Compound; Space group; Method; Result
Tl3Co2Te3Ir; P-31m; ML-r²SCAN+rVV10; reflectance (450 nm) 50.6 %
KAl9O14; P21/c; ML-r²SCAN + spin-orbit coupling; valence spin splitting coefficient α 0.0000 eV Å
WMo3Ni4; Imm2; ML-DFT-r2SCAN; interband ε2 (0.5 eV) 84
TiFe4La8; I4/mmm; ML-DFT-r2SCAN; lowest plasma frequency 1.83 eV
Sr2MgGeTe4; P2/m; ML-r²SCAN+rVV10 and r²SCAN; strongest infrared line 97 cm-1
CdV4O8; Pm; ML-r²SCAN+U; magnetisation 0.445 T
FFe2Pd9; I4/mmm; ML-DFT-r2SCAN; elastic constant (C11) 218 GPa
La2SnW; Cmcm; ML-r²SCAN+rVV10; elastic constant (C66) 27.9 GPa
ThOsAlH2; P63/mmc; ML-DFT-r2SCAN; resistivity times mean free path along best axis 13.9 ×10⁻¹⁶ Ω m²
Ca2CuSi; R3m; ML-r²SCAN+rVV10; transverse sound speed 2.50 km/s
P4/nmm Ta2Se(001) on Fm-3m YSe(100); -; ML-r²SCAN+rVV10; contact potential 1.14 eV
C6H4Cl2AgN2S; P21/m; ML-r²SCAN+rVV10; widest phonon gap 1478 cm-1
NiAl2GeO6; R3; ML-r²SCAN+U; distance to the next valence band of its spin 0.004 eV
SrMgZnF6; P-31c; ML-DFT-r2SCAN; isochoric specific heat at 298 K 0.666 J/(g K)
Ca4PS2; Cmcm; ML-DFT-r2SCAN; magnetic moment 0.121 μB/atom
Y6CO3S2; C2/m; ML-r²SCAN+rVV10; daylight through a 10 nm film 75.5 %